# Estimates from a network trained on simulations for real and hypothetical materials (not calculations)

| Crystal | Symmetry | Case | Method | Remark | Result |
|---|---|---|---|---|---|
| KSrMnBr$_5$ | C2/c | - | ML-r2SCAN+U | - | hole effective mass 5 m0 |
| MgZn$_2$O$_3$ | Cmc2$_1$ | - | ML-r2SCAN+U+rVV10 | - | rigidity modulus 42 GPa |
| KNi$_2$Sn$_6$Au$_3$ | P-62m | - | ML-DFT (r2SCAN) | - | estimated E$_g$ 0.0 eV |
| C2/m Al$_2$O$_3$(100) on Pnma FeB(110) | - | - | ML-r2SCAN+rVV10 | this method failed a lab check | work of separation (WoS) 0.9 J/m² |
| CoZr2Ge | P42/n | (101) surface | ML-DFT (r2SCAN) | - | electron work function 3.7 eV |
| CsCl$_3$ | Pnma | - | ML-r2SCAN and r2SCAN+rVV10 | - | electronic dielectric constant 3.0 |
| Cr(110)/ZrS$_2$ monolayer contact | - | - | ML-r2SCAN+rVV10 | - | unrelaxed work of separation W$_{sep}$ 2.9 J/m² |
| Ba2UO2(PO4)2 | C2/m | (201) surface | ML-DFT (r2SCAN) | - | surface formation energy 0.5 J/m² |
| Co(0001) on W5Si3-type Mo$_5$Si$_3$(101) | - | - | ML-r2SCAN+rVV10 | this method failed a lab check | interfacial cleavage energy 4.3 J/m² |
| BiMg on SiO$_2$ | - | - | ML-DFT (r2SCAN) | a learned potential made the glass | unrelaxed work of separation 0.6 J/m² |
| amorphous La77As23 oxynitride with 24% N | - | - | ML-DFT (r2SCAN) | a learned potential made the glass | estimated band gap including tail states 2.8 eV |
| Fd-3m C(110)/P4mm BaTiO$_3$(110) heterojunction, lattice match 3 | - | - | ML-r2SCAN+rVV10 with HSE06 band edges | - | ΔE$_v$ (C relative to BaTiO$_3$) 1.8 eV |